ML estimates.

[ML-r2SCAN] BiRu/amorphous ZrO₂, with 7 O/nm² at the interface (remark: a learned potential made the glass): unrelaxed W_sep = 1.88 J/m^2
[ML-r2SCAN] Tl3Co on amorphous HfSiO4 (remark: a learned potential made the glass): unrelaxed W_sep = 0.27 J/m^2
[ML-r2SCAN+rVV10] amorphous silicon-hydrogen (66 at.% Si and 34 at.% H, 2.285 g/cm3) (remark: a learned potential made the glass): Young's modulus = 97 GPa
[ML-r2SCAN] crystalline HfTaN₂/amorphous Al₂O₃, with 4.5 O/nm² at the interface (remark: a learned potential made the glass): unrelaxed W_sep = 4.54 J/m^2
[ML-r2SCAN] Nb₁₀V₁₄InZn₇H₂ (space group Cmmm), (111) facet: specific surface energy = 2.14 J/m^2
[ML-r2SCAN+rVV10] CaAgBi₂ (space group P4/nmm): free-carrier plasma frequency = 4.84 eV
[ML-r2SCAN] Ba₆HfS₈ (space group Fm3̄m) (remark: without LO-TO splitting): highest optical phonon frequency at Γ = 281 1/cm
[ML-HSE06+SOC] Ga₀.₅In₀.₅P/GaP interface, coherently strained to (001)-oriented InP (remark: this method failed a lab check): conduction band offset of GaP with respect to In₀.₅Ga₀.₅P = -0.16 eV
[ML-r2SCAN with HSE06's shift] amorphous Te53Hf37Ge10 oxide (remark: a learned potential made the glass; this method failed a lab check): estimated Tauc band gap = 3.88 eV
[ML-r2SCAN] fcc Pd, isolated Ag solute atom: heat of solution with respect to the pure elemental solute = -0.01 eV
[ML-r2SCAN] Re (space group P6₃/mmc), isolated V solute atom: heat of solution with respect to the pure elemental solute = -0.44 eV
[ML-r2SCAN] Mn3FePd6 (space group Cm), (11-1) surface: E_vac − EF = 4.32 eV
[ML-r2SCAN] Sr₂Mg₆Ge₃ (space group P6̄2m): shear modulus = 31.3 GPa
[ML-r2SCAN] AuLa4Pt4 (space group I4/m): free-carrier plasma frequency = 3.50 eV
[ML-r2SCAN] Sr10Ca9Mg9Zn3Rh2 (space group P4mm): shear modulus = 12.4 GPa
[ML-DD-RSH-CAM] MgAuF₅ (space group P1̄), Zn replacing Mg (remark: further charges may be stable): (+/0) CTL above the VBM = 2.22 eV
[ML-HSE06+SOC] GaAs/In0.375Al0.625P on In0.375Al0.625As(001) (remark: this method failed a lab check): valence band offset of GaAs with respect to In₀.₃₇₅Al₀.₆₂₅P = 0.73 eV
[ML-r2SCAN] Ba₃Fe₂S₅Se (space group P4/mmm): total (electronic + ionic) dielectric constant = 18.8
[ML-r2SCAN] NaZnAs (space group F4̄3m) (remark: without LO-TO splitting): highest optical phonon frequency at Γ = 203 1/cm
[an ML model of a dielectric-dependent hybrid+SOC] β-Ga₁.₅Al₀.₅O₃/β-Ga₁.₅In₀.₅O₃ interface, coherently strained to (010)-oriented β-Al₀.₇₅In₀.₅Ga₀.₇₅O₃ (remark: this method failed a lab check): conduction band offset of β-In₀.₅Ga₁.₅O₃ with respect to β-Al₀.₅Ga₁.₅O₃ = -0.84 eV
[ML-PBEsol] Sr₃P (space group P6₃/mmc): shear modulus = 8.3 GPa
[ML-r2SCAN+D3] amorphous Se₀.₅₄N₀.₁₉As₀.₁₄Ge₀.₁₃ (remark: a learned potential made the glass): formation energy = -0.24 eV per atom
[ML-r2SCAN] HfZrMn₈V₂ (space group Cmmm), (010) facet: specific surface energy = 1.99 J/m^2
[ML-r2SCAN+rVV10] bilayer P₃Se₄ (remark: this method failed a lab check): ideal work of separation = 0.265 J/m^2